Output of a DFT surrogate for materials that may not exist:

ML-r²SCAN+rVV10 predicts that cubic BP(100) covered by orthorhombic Au₂O₃(100) (remark: this method failed a lab check) has a work of separation of 4.3 J/m². ML-r²SCAN+rVV10 predicts that Pa1 Sb8 Tl3 Y3 (space group R3̄m) has a predicted band gap of 0.0 eV. ML-r²SCAN+rVV10 with HSE06 band edges predicts that the NbC(100)/Sb₂Te₃ monolayer contact (remark: this method failed a lab check) has an electron barrier of -0.4 eV. ML-r²SCAN predicts that the (110) surface of CsGaO2 (space group I-42d) has an ionization potential of 4.2 eV. ML-DD-r²SCANH with spin-orbit coupling gives Co15 O32 Pb1 Si8 (space group P1) a predicted band gap of 3.2 eV. ML-HSE06 + spin-orbit coupling gives the GaSb/In₀.₅Al₀.₁₂₅Ga₀.₃₇₅Sb heterojunction, pseudomorphic on GaSb(001) (remark: this method failed a lab check) a hole barrier from the first layer into the second of -0.1 eV. ML-r²SCAN predicts that Ba1 N4 Sr1 Ti2 (space group P4mm) has an electronic permittivity of 7.5. ML-r²SCAN+rVV10 with HSE06 band edges gives a lanthanum atom occupying a zinc lattice site (La_{Zn}) in ordered ZnTe₀.₅Se₀.₅ (space group P3m1) (in the growth that favours it most) (remark: further charges may be stable) a formation energy with Fermi level in mid gap of 1.5 eV. ML-r²SCAN gives KVO2(SO4) (space group P212121) (at 300 K) an isotopically pure lattice thermal conductivity of 1.0 W/(m K). ML-r²SCAN predicts that a-Nb₃₁Ge₆₉ (2.469 g/cc) (remark: a learned potential made the glass) has a static dielectric constant of 21. ML-r²SCAN gives a Ni₂In/ZnTe(001) Schottky contact an interface energy of 0.4 J/m². ML-r²SCAN+rVV10 with HSE06 band edges gives the Ni(100)/ZrS₂ monolayer contact (remark: this method failed a lab check) an electron barrier of 0.5 eV.